A fitted model's guesses for possibly hypothetical materials (not calculations):

We ran ML-r2SCAN meta-GGA on MgNi3Si2 (P63/mmc) and found that its VLT (10 nm film) is 31.6 %.